crystal	symmetry	case	functional	remark	result
amorphous ZnO-SnO2 (molar ratio 57:43)	-	-	ML-r²SCAN+rVV10	a learned potential made the glass	formation energy per atom -1.7 eV atom⁻¹
1L-MoTe2/1T-TaS2	-	-	ML-r²SCAN+rVV10	-	unrelaxed work of separation W_sep 0.3 J m⁻²
Fm-3m Pd(111) on F-43m BeS(110)	-	-	ML-r²SCAN+rVV10 with HSE06 band edges	this method failed a lab check	n-type Schottky barrier 1.9 eV
Hf2Nb2Ru	I4/mmm, no. 139	-	ML-r2SCAN	-	plasma frequency 5.0 eV
RbBa2NaVO7	P21	-	ML-HSE06	-	predicted bandgap 3.1 eV
amorphous Hf74Ni21Zr5 oxynitride with 31% N	-	-	ML-r2SCAN	a learned potential made the glass	static dielectric constant ε0 22
H-doped Au at 850 K	-	-	ML-r2SCAN	-	ΔG_seg at grain boundaries -0.1 eV
Cs8Li3U8GeTe24	P-1, no. 2	-	ML-r²SCAN+rVV10	-	predicted bandgap 0.2 eV
P4/nmm Ta2Se(001)/Pnma LaLuO3(001) stack	-	-	ML-r²SCAN+rVV10	this method failed a lab check	work of separation 0.5 J m⁻²
amorphous Ge0.63Y0.37O1.39N0.28	-	-	ML-r2SCAN	a learned potential made the glass	formation energy per atom -2.4 eV atom⁻¹
Ca10ZrTi2Mo3O22	C2, no. 5	-	ML-HSE06, on the structure from r²SCAN	-	high-frequency dielectric constant ε∞ 4.4
amorphous SiO2–Y2O3–La2O3 (84.4 mol% SiO2, 12.1 mol% Y2O3, 3.5 mol% La2O3)	-	-	ML-r2SCAN	a learned potential made the glass	formation energy per atom -3.1 eV atom⁻¹
Ti2MoIn	Fm-3m, no. 225	-	ML-r2SCAN	-	enthalpy of formation -0.2 eV atom⁻¹
WPtAu	P4/nmm	(110) surface	ML-RPBE	-	adsorption energy of CH3 calculated with the RPBE functional 0.6 eV
NaNC2	Fddd	-	ML-HSE06	-	high-frequency dielectric constant ε∞ 2.9
K4Li2W6O21	P-1, no. 2	Ni atom occupying an O lattice site	ML-HSE06	further charges may be stable	ε(-1/0) − Ev 4.1 eV
SrMgGe	Pnma	La on Sr's site, in the growth that favours it most	ML-r²SCAN with HSE06 band edges	further charges may be stable	defect formation energy E^f for a mid-gap Fermi level 0.1 eV
YZrTe3	C2/m, no. 12	-	ML-r²SCAN+rVV10	-	enthalpy of formation -1.3 eV atom⁻¹
HgBe4Te4	R3m	-	ML-HSEsol	-	static dielectric constant κ 9
Na2BaSiO4(11-1) surface	C2/m, no. 12	-	ML-LDA	-	ionization potential (IP) 4.1 eV
ZrTa5C2(010) surface	C2/m, no. 12	-	ML-RPBE	-	RPBE-calculated nitrogen adsorption energy ΔE_N* -2.6 eV
Mn2CoCu5Sb4S3	C2/m, no. 12	-	ML-r2SCAN	without LO-TO splitting	maximum zone-center phonon frequency (no LO-TO splitting) 340 cm⁻¹
Hf4PtSi5	P21/m, no. 11	-	ML-r2SCAN	-	enthalpy of formation -0.8 eV atom⁻¹
NiGaGe	F-43m, no. 216	-	ML-r2SCAN	-	plasma frequency 7.5 eV